Learned estimates of DFT results for real and hypothetical materials (not simulated directly)

[ML-r2SCAN meta-GGA] a-Si20.7Al10.6La9.3O35.6N23.8 (remark: a learned potential made the glass): predicted gap with tail states = 3.12 eV
[ML-r2SCAN meta-GGA] LaPd5/3C-SiC (110) contact: interface energy = 1.21 J/m²